Learned estimates of DFT results.

With ML-r2SCAN+U, we obtain for V4BeO8 (space group No. 12) a mean electron effective mass of 4.2 m_e.
Calculations on IrAuSe2 (space group No. 166) with ML-DFT (r2SCAN) yield a mean electron effective mass of 0.29 m_e.
With ML-DFT (r2SCAN), we obtain for CsKHfF6 (space group P-31c) a mean electron effective mass of 0.58 m_e.
With ML-r2SCAN+rVV10, we obtain for Sc4SeS5 (space group No. 8) a mean electron effective mass of 0.50 m_e.